Rough figures, taken from calculations and perturbed at random

Ta substituting for Hf in HfO2 in Pca21 was studied in approximate HSE06 (remark: some electrons of Ta_Hf(-3) may be the host's own; some electrons of Ta_Hf(-4) may be the host's own), where its -3/-4 level relative to the VBM equals 5.62 eV.